Estimates for ideal, clean interfaces

Q: What does ML-predicted r2SCAN+rVV10 give for Zn(0001) on ZrO2(101) (tetragonal zirconia structure) (remark: this method failed a lab check: a work of adhesion's change between two substrates)?
A: The work of separation W_sep is 0.5 J/m^2.

Q: What does ML-predicted r2SCAN+rVV10 give for TmIn3(100) (Pm-3m) deposited on KBr(100) (Fm-3m) (remark: this method failed a lab check: work of separation)?
A: The work of separation W_sep is 0.58 J/m^2.

Q: What does ML-predicted r2SCAN+rVV10 give for Ni2Si(100) (Pnma) deposited on Au(110) (Fm-3m)?
A: The work of separation W_sep is 2.85 J/m^2.

Task: estimate the ML-predicted r2SCAN+rVV10 result for HoTl(111) (Pm-3m) deposited on CaF2(111) (Fm-3m) (remark: this method failed a lab check: work of separation).
Answer: work of separation W_sep 0.7 J/m^2

Q: What does ML-predicted r2SCAN+rVV10 give for Y2BiO2(001) (I4/mmm) deposited on TaN(10-10) (P-6m2)?
A: The work of separation W_sep is 2.76 J/m^2.

Q: What does ML-predicted r2SCAN+rVV10 give for Cmcm VB(001) on P-3m1 CaZn2As2(10-11) (remark: this method failed a lab check: work of separation)?
A: The work of separation W_sep is 2.05 J/m^2.

Q: What does ML-predicted r2SCAN+rVV10 give for R-3m HgIn(01-12) on P41212 SiO2(100) (remark: this method failed a lab check: work of separation)?
A: The work of separation W_sep is 1.55 J/m^2.

Q: What does ML-predicted r2SCAN+rVV10 give for Nb3Au(100) (Pm-3n) deposited on NbSb2(20-1) (C2/m)?
A: The work of separation W_sep is 2.75 J/m^2.

Q: What does ML-predicted r2SCAN+rVV10 give for PtGe2(010) (Pnnm) deposited on Ti3Al(0001) (P6_3/mmc)?
A: The work of separation W_sep is 3.21 J/m^2.

Task: estimate the ML-predicted r2SCAN+rVV10 result for the Al2O3(01−12) (corundum type)/Rh(111) interface (remark: this method failed a lab check: a work of adhesion's change between two substrates).
Answer: work of separation W_sep 1.58 J/m^2

Task: estimate the ML-predicted r2SCAN+rVV10 result for Fm-3m LaSe(100) on Fm-3m CaO(100) (remark: this method failed a lab check: work of separation).
Answer: work of separation W_sep 0.55 J/m^2

Q: What does ML-predicted r2SCAN+rVV10 give for Mo2N(101) (I4_1/amd) deposited on ZrO2(101) (P4_2/nmc) (remark: this method failed a lab check: work of separation)?
A: The work of separation W_sep is 2.23 J/m^2.

Q: What does ML-predicted r2SCAN+rVV10 give for the O-terminated delafossite-structured PdCoO2(0001)/Ti(0001) interface (remark: this method has passed no lab check, and failed one on pairs that react)?
A: The work of separation W_sep is 6.94 J/m^2.

Task: estimate the ML-predicted r2SCAN+rVV10 result for NbP(001) (I4_1md) deposited on CuAl2(110) (I4/mcm).
Answer: work of separation W_sep 3.74 J/m^2

Q: What does ML-predicted r2SCAN+rVV10 give for Cu(110) (Fm-3m) deposited on SnSb2Te4(0001) (R-3m) (remark: this method failed a lab check: work of separation)?
A: The work of separation W_sep is 1.21 J/m^2.

Q: What does ML-predicted r2SCAN+rVV10 give for I41/amd Sn(100) on Cmcm InVO4(010) (remark: this method failed a lab check: work of separation)?
A: The work of separation W_sep is 0.97 J/m^2.

Q: What does ML-predicted r2SCAN+rVV10 give for I4/mcm Cr5B3(001) on Fd-3m Si(100) (remark: this method failed a lab check: work of separation)?
A: The work of separation W_sep is 4.92 J/m^2.

Task: estimate the ML-predicted r2SCAN+rVV10 result for CaGeN2(110) (I-42d) deposited on Bi2O2Te(101) (I4/mmm).
Answer: work of separation W_sep 0.84 J/m^2

Task: estimate the ML-predicted r2SCAN+rVV10 result for Co(10-11) (P6_3/mmc) deposited on B(10-11) (R-3m) (remark: this method failed a lab check: work of separation).
Answer: work of separation W_sep 4.2 J/m^2

Q: What does ML-predicted r2SCAN+rVV10 give for NbSi2(0001) (P6_222) deposited on Sc5Si3(0001) (P6_3/mcm)?
A: The work of separation W_sep is 3.09 J/m^2.

Q: What does ML-predicted r2SCAN+rVV10 give for PtS(110) (P4_2/mmc) deposited on NaRhO2(0001) (R-3m)?
A: The work of separation W_sep is 1.01 J/m^2.

Task: estimate the ML-predicted r2SCAN+rVV10 result for V2AlC(0001) (P6_3/mmc) deposited on CaZn2As2(0001) (P-3m1) (remark: this method failed a lab check: work of separation).
Answer: work of separation W_sep 2.74 J/m^2

Q: What does ML-predicted r2SCAN+rVV10 give for Cu(110) (Fm-3m) deposited on Sc3InN(111) (Pm-3m)?
A: The work of separation W_sep is 3.03 J/m^2.

Q: What does ML-predicted r2SCAN+rVV10 give for YZn(100) (Pm-3m) deposited on LaMg3(100) (Fm-3m)?
A: The work of separation W_sep is 2.14 J/m^2.

Q: What does ML-predicted r2SCAN+rVV10 give for CoPt(101) (P4/mmm) deposited on ThTe(111) (Pm-3m)?
A: The work of separation W_sep is 3.47 J/m^2.

Q: What does ML-predicted r2SCAN+rVV10 give for Pm-3m RuAl(100) on Pm-3m BaMoO3(110)?
A: The work of separation W_sep is 2.58 J/m^2.

Task: estimate the ML-predicted r2SCAN+rVV10 result for Ni3B(011) (Pnma) deposited on Ca3BN3(110) (P4/mmm) (remark: this method failed a lab check: work of separation).
Answer: work of separation W_sep 2.47 J/m^2

Task: estimate the ML-predicted r2SCAN+rVV10 result for SrSn(111) (Cmcm) deposited on ThTe(110) (Pm-3m).
Answer: work of separation W_sep 1.47 J/m^2

Task: estimate the ML-predicted r2SCAN+rVV10 result for ScS(100) (Fm-3m) deposited on HoS(100) (Fm-3m).
Answer: work of separation W_sep 1.72 J/m^2

Q: What does ML-predicted r2SCAN+rVV10 give for Al(110) (Fm-3m) deposited on Cu2S(102) (P4_32_12) (remark: this method failed a lab check: work of separation)?
A: The work of separation W_sep is 1.54 J/m^2.

Task: estimate the ML-predicted r2SCAN+rVV10 result for Y(0001) on VC(110) (rock salt structure) (remark: this method has passed no lab check, and failed one on pairs that react).
Answer: work of separation W_sep 4.43 J/m^2

Q: What does ML-predicted r2SCAN+rVV10 give for Pt(100) (Fm-3m) deposited on Tc(10-11) (P6_3/mmc)?
A: The work of separation W_sep is 5.64 J/m^2.